Compound & Space group & System & Method & Remark & Result \\
\hline
MnZn$_{2}$Se$_{3}$ & Cc & Se-on-Zn antisite defect, defect formation energy minimized over growth conditions & ML-r2SCAN+rVV10 with HSE06 band edges & further charges may be stable & defect formation energy with E$_{F}$ halfway between the VBM and CBM 1.9 eV \\
CsNa$_{2}$P$_{11}$ & R32 & Na monovacancy, defect formation energy minimized over growth conditions & ML-r2SCAN with HSE06 band edges & further charges may be stable & defect formation energy with E$_{F}$ halfway between the VBM and CBM 0.6 eV \\
orthorhombic potassium aluminate & - & Er-for-Al substitution & an ML model of the study of a defect (r2SCAN, against HSE06's band edges, with one trapped carrier's self-interaction removed) & further charges may be stable & defect formation energy at mid-gap under the most favorable growth conditions 1.4 eV \\
MgHgSb2 & P21/c & O on Sb's site, in the growth that favours it most & ML-r2SCAN+rVV10 with HSE06 band edges & further charges may be stable & defect formation energy with E$_{F}$ halfway between the VBM and CBM 2.7 eV \\
RbMoS$_{4}$ & P-62m & P-for-S substitution, defect formation energy minimized over growth conditions & ML-r2SCAN+rVV10 with HSE06 band edges & further charges may be stable & defect formation energy with E$_{F}$ halfway between the VBM and CBM 1.7 eV \\
tellurium & P3$_{1}$21 & substitutional O, defect formation energy minimized over growth conditions & ML-r2SCAN+rVV10 with HSE06 band edges & further charges may be stable & defect formation energy with E$_{F}$ halfway between the VBM and CBM 1.4 eV \\
Cs$_{2}$ZnSnS$_{4}$ & Pmn2$_{1}$ & Cs-on-Zn antisite defect, defect formation energy minimized over growth conditions & ML-r2SCAN with HSE06 band edges & further charges may be stable & defect formation energy with E$_{F}$ halfway between the VBM and CBM 1.9 eV \\
CdSiN$_{2}$ & Pna2$_{1}$ & Ni-for-Si substitution & an ML model of the study of a defect (r2SCAN, against HSE06's band edges) & further charges may be stable & defect formation energy at mid-gap under the most favorable growth conditions 3.9 eV \\
Cs$_{2}$(OH)F & P2$_{1}$/m & Nb-for-H substitution, defect formation energy minimized over growth conditions & ML-r2SCAN+rVV10 with HSE06 band edges & further charges may be stable & defect formation energy with E$_{F}$ halfway between the VBM and CBM 3.3 eV \\
Ca4Al2Si2O11 & C2 & Cl on O's site, in the growth that favours it most & ML-r2SCAN with HSE06 band edges & further charges may be stable & defect formation energy with E$_{F}$ halfway between the VBM and CBM 2.4 eV \\
yttrium orthovanadate & I4$_{1}$/a & O self-interstitial, defect formation energy minimized over growth conditions & ML-r2SCAN with HSE06 band edges & further charges may be stable & defect formation energy with E$_{F}$ halfway between the VBM and CBM 3.0 eV \\
Hg$_{2}$Cd$_{2}$ZnSe$_{5}$ & I-4m2 & H in an interstitial position & an ML model of the study of a defect (r2SCAN+rVV10, against HSE06's band edges) & further charges may be stable & defect formation energy at mid-gap under the most favorable growth conditions 1.0 eV \\
Ce$_{3}$AgGeS$_{7}$ & P6$_{3}$ & Ce-on-Ag antisite defect, defect formation energy minimized over growth conditions & ML-r2SCAN+rVV10 with HSE06 band edges & further charges may be stable & defect formation energy with E$_{F}$ halfway between the VBM and CBM 1.7 eV \\
MgZnAs$_{2}$Se$_{4}$ & R3m & Se-on-Zn antisite defect, defect formation energy minimized over growth conditions & ML-r2SCAN+rVV10 with HSE06 band edges & further charges may be stable & defect formation energy with E$_{F}$ halfway between the VBM and CBM 1.1 eV \\
Ca2In2O5 & C2/m & interstitial In, in the growth that favours it most & ML-r2SCAN with HSE06 band edges & further charges may be stable & defect formation energy with E$_{F}$ halfway between the VBM and CBM 1.6 eV \\
Mg$_{3}$HgS$_{4}$ & Pmn2$_{1}$ & Er-for-Mg substitution, defect formation energy minimized over growth conditions & ML-r2SCAN with HSE06 band edges & further charges may be stable & defect formation energy with E$_{F}$ halfway between the VBM and CBM 0.5 eV \\
HoZnPO & P6$_{3}$mc & Cu in an interstitial position & an ML model of the study of a defect (r2SCAN, against HSE06's band edges) & further charges may be stable & defect formation energy at mid-gap under the most favorable growth conditions 1.9 eV \\
molybdenum sulfide selenide & R3m & Mo monovacancy, defect formation energy minimized over growth conditions & ML-r2SCAN+rVV10 with HSE06 band edges & further charges may be stable & defect formation energy with E$_{F}$ halfway between the VBM and CBM 3.9 eV \\
Cs$_{2}$Rb$_{2}$PdTe$_{2}$Cl$_{2}$ & Cmcm & H in an interstitial position & an ML model of the study of a defect (r2SCAN+rVV10, against HSE06's band edges) & further charges may be stable & defect formation energy at mid-gap under the most favorable growth conditions 1.7 eV \\
calcium titanium oxide & Pnma & Mg in an interstitial position & an ML model of the study of a defect (r2SCAN, against HSE06's band edges) & further charges may be stable & defect formation energy at mid-gap under the most favorable growth conditions -0.5 eV \\
Ba$_{3}$SrO$_{4}$ & Cmmm & N-for-O substitution, defect formation energy minimized over growth conditions & ML-r2SCAN with HSE06 band edges & further charges may be stable & defect formation energy with E$_{F}$ halfway between the VBM and CBM 1.2 eV \\
ZnGeAsP & I212121 & Ge on Zn's site, in the growth that favours it most & ML-r2SCAN with HSE06 band edges & further charges may be stable & defect formation energy with E$_{F}$ halfway between the VBM and CBM 1.4 eV \\
Cu$_{2}$HgSiSe$_{3}$S & Cm & S monovacancy, defect formation energy minimized over growth conditions & ML-r2SCAN with HSE06 band edges & further charges may be stable & defect formation energy with E$_{F}$ halfway between the VBM and CBM 1.2 eV \\
Ti$_{2}$Pd$_{2}$AlSb & I-42d & O-for-Sb substitution, defect formation energy minimized over growth conditions & ML-r2SCAN with HSE06 band edges & further charges may be stable & defect formation energy with E$_{F}$ halfway between the VBM and CBM 5.3 eV \\
CaSr2O3 & P-3m1 & Ca on Sr's site, in the growth that favours it most & ML-r2SCAN with HSE06 band edges & further charges may be stable & defect formation energy with E$_{F}$ halfway between the VBM and CBM 0.0 eV \\
barium germanate & P2$_{1}$2$_{1}$2$_{1}$ & Rh-for-Ge substitution, defect formation energy minimized over growth conditions & ML-r2SCAN with HSE06 band edges & further charges may be stable & defect formation energy with E$_{F}$ halfway between the VBM and CBM 1.8 eV \\
ZrOSe & P4/nmm & Se-on-O antisite defect, defect formation energy minimized over growth conditions & ML-r2SCAN with HSE06 band edges & further charges may be stable & defect formation energy with E$_{F}$ halfway between the VBM and CBM 2.9 eV \\
La$_{3}$AgSiS$_{7}$ & P6$_{3}$ & Sb-for-Si substitution, defect formation energy minimized over growth conditions & ML-r2SCAN with HSE06 band edges & further charges may be stable & defect formation energy with E$_{F}$ halfway between the VBM and CBM 0.5 eV \\
Hf2Ni2InBi & I-42d & Ni vacancy, in the growth that favours it most & ML-r2SCAN+rVV10 with HSE06 band edges & further charges may be stable & defect formation energy with E$_{F}$ halfway between the VBM and CBM 1.4 eV \\
GaAl$_{5}$Sb$_{2}$As$_{4}$ & P-4m2 & H in an interstitial position & an ML model of the study of a defect (r2SCAN+rVV10, against HSE06's band edges) & further charges may be stable & defect formation energy at mid-gap under the most favorable growth conditions 1.6 eV \\
Pb$_{3}$TiO$_{6}$ & Cmc2$_{1}$ & Cu in an interstitial position & an ML model of the study of a defect (r2SCAN, against HSE06's band edges) & further charges may be stable & defect formation energy at mid-gap under the most favorable growth conditions 0.9 eV \\
tungsten(VI) dichloride dioxide & Pmc2$_{1}$ & W monovacancy, defect formation energy minimized over growth conditions & ML-r2SCAN with HSE06 band edges & further charges may be stable & defect formation energy with E$_{F}$ halfway between the VBM and CBM 6.3 eV \\